Within ML-r2SCAN+rVV10 with HSE06 band edges, the I-4 Cu2ZnSnSe4(100)/P4_2/ncm AuI(001) interface is found to have a valence offset (film less substrate) of -0.29 eV.
Within ML-r2SCAN+rVV10 with HSE06 band edges, the I4/mcm Ba3SiO5(001)/C2/c BiVO4(010) interface is found to have a valence offset (film less substrate) of 1.32 eV.